Estimated by a model fitted to DFT

Calculations on an aluminum–zirconium defect pair (Al_In–Zr_In) in ZB indium monophosphide with surrogate HSE yield an Eb (> 0 is attractive) for neutral pair from neutral constituents of -0.04 eV.